Estimates, from a fitted model

For each compound: ML-estimated electronic dielectric constant; ML-estimated forbidden gap [electron volts]; ML-estimated θ_D [K]; ML-estimated heat of formation [eV/atom]; ML-estimated melting point [kelvin]
ordered Cs0.4Na0.6H: 2.83 4.55 240 -0.29 691
O4PrTa: 4.56 4.40 400 -3.52 2146
Bi0.21In0.79VO4: 4.41 2.71 370 -2.14 1416
SrZrSiO5: 3.37 5.73 500 -3.52 2030
Bi2GaO15P3S: 3.42 4.20 370 -1.99 1138
YbICl4: 3.36 2.44 130 -1.60 629
NbO4Tm: 4.55 4.89 430 -3.46 2084
Lu0.96Au0.04VO4: 4.05 3.57 400 -3.09 2009
LiNbSnO5: 4.23 3.85 480 -2.44 1597
P42/mnm O6S2W: 3.65 3.19 250 -1.50 643
Sb2SeSn2Te4: 37.3 0.51 170 -0.27 825
P2/c DyO4Sb: 3.86 4.29 420 -2.70 2037
Al0.64In0.104Ga0.026B0.23N: 4.37 4.61 810 -1.27 2010
Co6Ir5O16: 9.0 1.00 390 -1.11 1529
HgS4Sc2: 6.8 1.68 260 -1.62 1628
P63mc Zn0.8Fe0.2S: 5.5 2.73 330 -0.94 1638
Ag0.1Te0.9: 25.0 0.59 150 0.00 673
ErPbO3: 5.1 2.27 320 -2.53 1736
F5Sb: 2.03 6.38 230 -2.26 374
P63mc Al0.07Ga0.93N: 5.0 3.50 630 -0.78 2172
TbCuO3: 7.6 1.18 430 -2.32 1713
CrO15Ta8: 9.6 0.23 420 -2.73 2139
Cs6Ho3As5: 6.4 1.01 130 -0.91 1238
Sr0.8Ba0.2Te: 5.4 3.32 200 -1.98 1944